* TiNi7 in P4/mmm, (001) surface: ML-r2SCAN WF 4.68 eV
* NiBa3O4 in R-3, neutral Ba vacancy, Ba-rich: ML-r2SCAN+U formation energy 6.42 eV
* GaSb/Hg0.125Zn0.875Se0.1875Te0.8125 on GaSb(001): ML-HSE06 + spin-orbit coupling (remark: this method failed a lab check) valence band offset ΔE_v (positive if lower in Hg0.125Zn0.875Se0.1875Te0.8125) 0.68 eV
* Cs2Hf8Ti7Te8Mo in P21/m: ML-r2SCAN+rVV10 formation energy from the elements -0.72 eV per atom